Surrogate-model predictions

Ni2Ge(100) [Pnma]/LuIr2(100) [Fd-3m] interface
functional: surrogate r2SCAN+rVV10
ideal work of separation (W_sep): 3.8 J/m^2